Estimated by a model fitted to DFT

compound & theory & remark & result \\
\hline
In(101) (I4/mmm) on a TiAl(110) (P4/mmm) substrate & surrogate r2SCAN+rVV10 & - & interface separation energy 2.03 J m-2 \\
CoAl(111) (Pm-3m) on a Ta2Si(112) (I4/mcm) substrate & surrogate r2SCAN+rVV10 & - & interface separation energy 5.04 J m-2 \\
P63/mmc AuSn(10-11) on Fm-3m Mg2Sn(111) & surrogate r2SCAN+rVV10 & this method failed a lab check: work of separation & interface separation energy 1.37 J m-2 \\
P63/mmc Pt2B(0001) on Pm-3m BaNbO3(100) & surrogate r2SCAN+rVV10 & - & interface separation energy 2.11 J m-2 \\
BaTiO3(110) (P4mm) on a Ga2AsP(112) (P-4m2) [zincblende (110)] substrate & surrogate r2SCAN+rVV10 & - & interface separation energy 1.27 J m-2 \\
SrTiN2(001) (P4/nmm) on an AlAs(110) (F-43m) substrate & surrogate r2SCAN+rVV10 & - & interface separation energy 0.94 J m-2 \\
TbMg(100) (Pm-3m) on an Al(110) (Fm-3m) substrate & surrogate r2SCAN+rVV10 & - & interface separation energy 2.45 J m-2 \\
UO3(100) (Pm-3m) on a CaSe(100) (Fm-3m) substrate & surrogate r2SCAN+rVV10 & - & interface separation energy 0.64 J m-2 \\
Ibam Na3AgO2(001) on P42/nmc HfO2(100) & surrogate r2SCAN+rVV10 & - & interface separation energy 1.16 J m-2 \\
F-43m TmNiSb(100) on P4/nmm BaHBr(001) & surrogate r2SCAN+rVV10 & - & interface separation energy 0.88 J m-2 \\
Cu6Sn5(100) (C2/c) on a Co2Si(001) (Pnma) substrate & surrogate r2SCAN+rVV10 & - & interface separation energy 2.79 J m-2 \\
NdAlO3(11-20) (R-3c) on a Ba3SiO5(001) (I4/mcm) substrate & surrogate r2SCAN+rVV10 & - & interface separation energy 1.14 J m-2 \\
GaP(110) (F-43m) on a Bi2Al4O9(010) (Pbam) substrate & surrogate r2SCAN+rVV10 & - & interface separation energy 0.51 J m-2 \\
HoTe(100) (Fm-3m) on a PtSi(100) (Pnma) substrate & surrogate r2SCAN+rVV10 & - & interface separation energy 1.85 J m-2 \\
CaCd2As2(0001) (P-3m1) on a GaSb(111)A (F-43m) substrate & surrogate r2SCAN+rVV10 & - & interface separation energy 0.67 J m-2 \\
RuO2(100) (P42/mnm) on a BaMoO3(100) (Pm-3m) substrate & surrogate r2SCAN+rVV10 & - & interface separation energy 1.99 J m-2 \\
BaTiO3(010) (Amm2) on a BaSiN2(010) (Cmce) substrate & surrogate r2SCAN+rVV10 & - & interface separation energy 0.59 J m-2 \\
Mo2N(001) (I41/amd) on an AuI(001) (P42/ncm) substrate & surrogate r2SCAN+rVV10 & this method failed a lab check: work of separation & interface separation energy 1.02 J m-2 \\
C(0001) (P63/mmc) on a TiPtSn(110) (F-43m) substrate & surrogate r2SCAN+rVV10 & this method failed a lab check: work of separation & interface separation energy 0.49 J m-2 \\
P63mc MoN(10-10) on P4/nmm HfSiS(001) & surrogate r2SCAN+rVV10 & - & interface separation energy 0.88 J m-2 \\
Sr(001) on V2C(111) (ζ-Fe2N structure) & surrogate r2SCAN+rVV10 & this method has passed no lab check, and failed one on pairs that react & work of interfacial separation per unit area 1.83 J m-2 \\
Mo(110) (Im-3m) on a CuAu3(110) (Pm-3m) substrate & surrogate r2SCAN+rVV10 & - & interface separation energy 3.63 J m-2 \\
Fm-3m DyH2(111) on R-3m As(0001) & surrogate r2SCAN+rVV10 & - & interface separation energy 1.33 J m-2 \\
Y2C(0001) (R-3m) on a Mo3Ge(111) (Pm-3n) substrate & surrogate r2SCAN+rVV10 & - & interface separation energy 2.98 J m-2 \\